Surrogate-model predictions

Calculations on Fd-3m Co3O4(110) on F-43m YPtSb(110) with surrogate r²SCAN+rVV10 yield an ideal work of separation of 2.56 J m⁻².
With surrogate r²SCAN+rVV10, we obtain for orthorhombic Cr3C (011) deposited on cubic La (100) an ideal work of separation of 3.37 J m⁻².
Calculations on hexagonal BaNiO3 (10-10) deposited on orthorhombic SnWO4 (010) with surrogate r²SCAN+rVV10 yield an ideal work of separation of 1.49 J m⁻².
With surrogate r²SCAN+rVV10, we obtain for Ag(001) on Nb-ended Nb2AlC(0001) (211 MAX structure) (remark: this method has passed no lab check, and failed one on pairs that react) an ideal work of separation of 3.28 J m⁻².